Neural-network predictions for materials that may not exist (not calculations).

Calculations on GeMo<sub>3</sub>Te<sub>4</sub>Se<sub>4</sub> (space group P3m1) with ML-r²SCAN+rVV10 yield a mean electron mass of 0.60 electron masses.

Calculations on Cs<sub>6</sub>Al<sub>2</sub>Zn<sub>3</sub>Cd<sub>3</sub>P<sub>8</sub> (space group Pc) with ML-HSE06 with spin-orbit coupling where it matters, over all directions yield a mean electron mass of 0.36 electron masses.

Calculations on Li2SrSi2O6 (space group Fdd2) with ML-r²SCAN yield a mean electron mass of 0.51 electron masses.

Calculations on H<sub>19</sub>C<sub>21</sub>SeN<sub>3</sub>O<sub>5</sub> (space group Pmc2<sub>1</sub>) with ML-r²SCAN+rVV10 yield a mean electron mass of 7.1 electron masses.

With ML-r²SCAN+rVV10, we obtain for NaSr4SiS4 (space group P-42m) a mean electron mass of 0.51 electron masses.

With ML-r²SCAN, we obtain for sodium scandium tetrafluoride (space group I4<sub>1</sub>/a) a mean electron mass of 18.1 electron masses.

With ML-r²SCAN+rVV10, we obtain for Ca<sub>4</sub>SeS<sub>3</sub> (space group P2/c) a mean electron mass of 0.43 electron masses.

Calculations on BaTb<sub>2</sub>O<sub>4</sub> (space group P2<sub>1</sub>/m) with ML-r²SCAN yield a mean electron mass of 0.72 electron masses.

Calculations on Er<sub>3</sub>ZnCrS<sub>7</sub> (space group P6<sub>3</sub>) with ML-r²SCAN yield a mean electron mass of 3.6 electron masses.

Calculations on Sr2HfVO6 (space group C2/m) with ML-r²SCAN+U yield a mean electron mass of 0.96 electron masses.

Calculations on Y<sub>6</sub>AlBiO<sub>12</sub> (space group P2) with ML-r²SCAN+rVV10 yield a mean electron mass of 1.75 electron masses.

Calculations on U<sub>3</sub>VIn<sub>4</sub>Cl<sub>24</sub> (space group Pm) with ML-r²SCAN+U+rVV10 yield a mean electron mass of 17.4 electron masses.

Calculations on KBa<sub>2</sub>Cr<sub>2</sub>F<sub>11</sub> (space group I4/mmm) with ML-r²SCAN+U yield a mean electron mass of 5.2 electron masses.

With ML-r²SCAN+rVV10, we obtain for C12H16AgFN4O6 (space group P1) a mean electron mass of 7.5 electron masses.

Calculations on rubidium yttrium uranium sulfide (Rb3Y3US8) (space group #166) with ML-r²SCAN+rVV10 yield a mean electron mass of 4.0 electron masses.

Calculations on Al6H14N4O2 (space group R3) with ML-r²SCAN+rVV10 yield a mean electron mass of 0.75 electron masses.

Calculations on Ba5In2Se8 (space group Fmm2) with ML-r²SCAN+rVV10 yield a mean electron mass of 0.39 electron masses.

With ML-r²SCAN+rVV10, we obtain for Ga(BH<sub>3</sub>)<sub>2</sub>F<sub>3</sub> (space group C2/m) a mean electron mass of 0.81 electron masses.

With ML-r²SCAN+rVV10, we obtain for CsKTcBr<sub>5</sub>Cl (space group I2<sub>1</sub>2<sub>1</sub>2<sub>1</sub>) a mean electron mass of 4.5 electron masses.

Calculations on CaMoAsO2F9 (space group P21) with ML-r²SCAN yield a mean electron mass of 24.0 electron masses.

With ML-r²SCAN+rVV10, we obtain for C14H26Br2O12Zn (space group P-1) a mean electron mass of 6.9 electron masses.

Calculations on Na<sub>4</sub>Y<sub>3</sub>AsS<sub>8</sub> (space group R-3m) with ML-r²SCAN yield a mean electron mass of 0.59 electron masses.

Calculations on C<sub>8</sub>H<sub>20</sub>BiCuI<sub>5</sub>N (space group P-1) with ML-r²SCAN+rVV10 yield a mean electron mass of 1.93 electron masses.

Calculations on BIrO3 (space group Pna21) with ML-r²SCAN, without spin-orbit coupling, over all directions yield a mean electron mass of 2.9 electron masses.

Calculations on Ca3V2Al2O10 (space group Pc) with ML-r²SCAN+U yield a mean electron mass of 3.3 electron masses.

Calculations on Ce<sub>2</sub>H<sub>2</sub>BrCl<sub>3</sub> (space group P-1) with ML-r²SCAN+rVV10 yield a mean electron mass of 41 electron masses.

With ML-r²SCAN+U, we obtain for Mn<sub>9</sub>V<sub>8</sub>Pd<sub>3</sub>O<sub>32</sub> (space group Cmcm) a mean electron mass of 8.3 electron masses.

With ML-r²SCAN, we obtain for SrCaLaNpO<sub>6</sub> (space group Pc) a mean electron mass of 31 electron masses.

Calculations on C<sub>20</sub>H<sub>16</sub>N<sub>2</sub>Ir<sub>2</sub> (space group P-1) with ML-r²SCAN+rVV10 yield a mean electron mass of 4.1 electron masses.

With ML-r²SCAN+rVV10, we obtain for AlGa<sub>2</sub>CuAg<sub>2</sub>Te<sub>2</sub>O<sub>4</sub> (space group P-1) a mean electron mass of 0.30 electron masses.

With ML-r²SCAN, we obtain for Li<sub>2</sub>GeSeS<sub>2</sub> (space group Cmc2<sub>1</sub>) a mean electron mass of 0.78 electron masses.

Calculations on Ba3F8 (space group Cm) with ML-r²SCAN yield a mean electron mass of 18.3 electron masses.